Estimates for ideal, clean interfaces

ML-estimated r2SCAN+rVV10 gives P-3m1 Ge2As2Te5(0001) on P63/mmc Sc2O2S(0001) a work of separation of 0.25 J/m².

ML-estimated r2SCAN+rVV10 gives Ag$_{2}$MoO$_{4}$ (110) [Fd-3m] grown on Na$_{2}$PtO$_{2}$ (010) [Immm] a work of separation of 1.65 J/m².

ML-estimated r2SCAN+rVV10 gives ZnO (10-10) [P6$_{3}$mc] grown on Sr$_{2}$Si (100) [Pnma] a work of separation of 1.89 J/m².

ML-estimated r2SCAN+rVV10 predicts that TiB (001) [Pnma] grown on ZrO$_{2}$ (110) [Fm-3m] (remark: this method failed a lab check: work of separation) has a work of separation of 2.38 J/m².

ML-estimated r2SCAN+rVV10 gives HoS (100) [Fm-3m] grown on Ba$_{3}$As$_{2}$O$_{8}$ (01-12) [R-3m] (remark: this method failed a lab check: work of separation) a work of separation of 0.98 J/m².

ML-estimated r2SCAN+rVV10 gives Cr$_{2}$AlC (0001) [P6$_{3}$/mmc] grown on Pt$_{2}$Si (100) [I4/mmm] a work of separation of 4.36 J/m².

ML-estimated r2SCAN+rVV10 gives YNi$_{2}$ (100) [Fd-3m] grown on CaCN$_{2}$ (01-12) [R-3m] (remark: this method failed a lab check: work of separation) a work of separation of 0.99 J/m².

ML-estimated r2SCAN+rVV10 gives NiSi$_{2}$ (110) [Fm-3m] grown on Cr$_{2}$O$_{3}$ (10-11) [R-3c] (remark: this method failed a lab check: work of separation) a work of separation of 1.58 J/m².

ML-estimated r2SCAN+rVV10 predicts that LaTe (100) [Fm-3m] grown on Rb$_{2}$O (110) [Fm-3m] (remark: this method failed a lab check: work of separation) has a work of separation of 1.17 J/m².

ML-estimated r2SCAN+rVV10 predicts that P-6m2 ZrTe(10-11) on Fm-3m Li2Se(110) (remark: this method failed a lab check: work of separation) has a work of separation of 0.81 J/m².

ML-estimated r2SCAN+rVV10 gives WSe$_{2}$ (0001) [P6$_{3}$/mmc] grown on In$_{6}$WO$_{12}$ (0001) [R-3] a work of separation of 0.39 J/m².

ML-estimated r2SCAN+rVV10 gives NiSb (0001) [P6$_{3}$/mmc] grown on Ag$_{3}$Sn (100) [Pmmn] a work of separation of 2.34 J/m².

ML-estimated r2SCAN+rVV10 gives Fm-3m YP(100) on P-4m2 AlInAs2(100) [zincblende (110)] (remark: this method failed a lab check: work of separation) a work of separation of 1.02 J/m².

ML-estimated r2SCAN+rVV10 gives Ti$_{3}$O (0001) [P-31c] grown on Ir$_{2}$P (111) [Fm-3m] a work of separation of 5.27 J/m².

ML-estimated r2SCAN+rVV10 gives CoB (001) [Pnma] grown on 4H SiC (0001)A (remark: this method failed a lab check: work of separation) a work of separation of 4.89 J/m².

ML-estimated r2SCAN+rVV10 predicts that NbO (100) [Pm-3m] grown on Ba$_{2}$In$_{2}$O$_{5}$ (100) [Ima2] (remark: this method failed a lab check: work of separation) has a work of separation of 2.95 J/m².